ML-RPBE gives the (01-12) surface of WMoCr2C4 (space group R-3m) an adsorption energy of OH by RPBE of -0.40 eV.

ML-DFT-r2SCAN predicts that In9Zr3N13 (space group R3) has an estimated band gap of 1.01 eV.

ML-DFT-r2SCAN gives the (102) surface of SrRhPdInPb (space group P4/nmm) a surface energy of 0.90 J/m2.

ML-DFT-HSE06 predicts that InGaAg4F10 (space group P-1) has an estimated band gap of 2.87 eV.

ML-r²SCAN+rVV10 gives the SnI4 bilayer (remark: this method failed a lab check) a work of separation of 0.185 J/m².

ML-DFT-r2SCAN predicts that Al2Ga2Ge4C7 (space group P-1) has an electronic permittivity by r2SCAN of 7.72.

ML-DFT-HSE06 gives magnesium difluoride (space group P-3m1) an estimated band gap of 9.23 eV.

ML-DFT-r2SCAN gives the BP (001)/Mo interface an interface energy of 1.55 J/m².

ML-DFT-HSE06 gives Y2Zn2O5 (space group Pnma) an estimated band gap of 3.59 eV.

ML-r²SCAN with HSE06 band edges gives the In2AsP (001)/TiZn2 interface (remark: this method failed a lab check) an electron barrier of -0.10 eV.

ML-r²SCAN+rVV10 with HSE06 band edges predicts that the HgCdTe2 (112) (P-4m2) [zincblende (110)]/MgS (100) (Fm-3m) heterojunction has a valence offset (film less substrate) of 0.95 eV.

ML-r²SCAN+rVV10 gives the (103) surface of Sc5AsSe4 (space group Immm) a work function of 3.13 eV.

ML-DFT-r2SCAN predicts that Pd with Fe in solid solution (450 K) has a free energy of segregation to grain boundaries of -0.09 eV.

ML-r²SCAN+U on a learned potential's paths predicts that V_Li migration in LiMnFeF6 (space group P321) (ion charge: 1, path: the easiest) has a migration barrier of 0.52 eV.

ML-r²SCAN+D3 gives amorphous Ga12Se88 (remark: a learned potential made the glass) a formation energy of -0.09 eV/atom.

ML-DFT-HSE06 predicts that HfMoO5 (space group P4_12_12) has an electronic permittivity of 3.55.

ML-DFT-r2SCAN gives NiSi on 3C-SiC(110) an interface energy of 2.39 J/m².

ML-r²SCAN+rVV10 predicts that amorphous 84SiO2-16HfO2 (mol%) (remark: a learned potential made the glass) has a Young's modulus of 69 GPa.

ML-DFT-r2SCAN predicts that the Si (111)/ErBi interface has an interface energy of 0.59 J/m².

ML-r²SCAN+U predicts that Zn2VSe3 (space group P2_1/m) has a formation energy of -0.80 eV/atom.

an ML model of the study of adsorption in HSE06 (starting from r²SCAN's structures) gives the (010) surface of La8Ir5Pd (space group Pbcn) an adsorption energy of H by HSE06 of -0.76 eV.

ML-r²SCAN+rVV10 gives single-layer PbI2 supported on ZrSiTe a unrelaxed work of separation of 0.19 J/m².

ML-HSE06 + spin-orbit coupling gives the junction between Si0.84375Ge0.15625 and Ga0.71875Pt0.28125 on a (110) Ge substrate (remark: this method failed a lab check) an electron barrier from the first layer into the second of 0.29 eV.

ML-DFT-r2SCAN predicts that Rb2VOF5 (space group I4mm) has a hole mass of 16.2 m_e.

ML-DFT-r2SCAN predicts that WRh3 on AlGaN2(0001) has an interface energy of 1.57 J/m².

ML-r²SCAN+rVV10 gives C2/c LiTa3O8(010) on I4/mmm Sr4As2O(001) (remark: this method failed a lab check) a work of separation of 1.23 J/m².

ML-r²SCAN+rVV10 gives Tb7Cu3Te12 (space group P1) a mean electron effective mass of 0.46 m_e.

ML-r²SCAN with HSE06 band edges gives a Ge-on-Se antisite defect (Ge_Se) in Ge3TeSe2 (space group P3m1) (remark: further charges may be stable) a transition level above valence band (+1/0) of 0.04 eV.

ML-r²SCAN+rVV10 gives HfS3 (001) (P2_1/m) with an AlP (110) (F-43m) overlayer (remark: this method failed a lab check) a work of separation of 0.25 J/m².

ML-DFT-HSE06 predicts that O-site C (C_O) in NiAl2GeO6 (space group R3) (remark: further charges may be stable) has a transition level above valence band (0/-1) of 2.91 eV.

ML-DFT-r2SCAN predicts that diyttrium dioxide sulfide (space group P-3m1) (remark: without LO-TO splitting) has a highest zone-center phonon frequency of 472 cm-1.

ML-DFT-r2SCAN predicts that LaPtFe2Si (space group Imm2) has a bulk modulus of 118 GPa.